Estimated by a model fitted to DFT

ML-estimated HSE06 gives the 1NN complex of B substituting for Hf with In occupying one Hf site in monoclinic HfO2 a Fermi-level-dependent binding energy at mid-gap of 0.12 eV.
estimated HSE06 gives the C_O-P_O complex in beta-Ga2O3 (C2/m) a binding energy (positive if they attract) (C_O(0) + P_O(-1) → C_O–P_O(-1)) of 1.63 eV.